Estimates, from a fitted model

Columns: ML-estimated elastic stiffness constant C11 [gigapascals]; ML-estimated volume per atom [Å³]
Au1 Fe1 Ni1 O4, 230 11.09
Cu1 Mg1 (Pm3̄m), 90 15.46
I₂Cu₀.₉₄Cd₀.₀₆, 29 32.8
Pd₀.₀₆Pt₀.₉₄ (Fm3̄m), 350 15.04
PrMnSn5, 100 24.3
B2 Gd1 Ni2, 240 12.34
Nb₀.₈₃Mo₀.₁₇, 270 17.55
TiB₁.₈₅₁₈Fe₀.₁₁₈₂, 572 8.85
Bi2I, 49 38.1
Ge1 Zr1, 220 18.64
Er2Ti2S7 (Fd-3m), 140 20.0
Mn2.925Sr0.081Mg0.069Al1.86Ga0.04Si3O12, 310 9.86
Al₀.₂₆Fe₁.₇₄O₃, 310 10.21
In1 O2 Rb1 (R3̄m), 190 15.24
Al₀.₈Co₅.₆₈₈Mn₀.₆₃₂W₀.₈₈, 300 11.70
NaH₀.₈₄F₀.₁₆, 48 14.01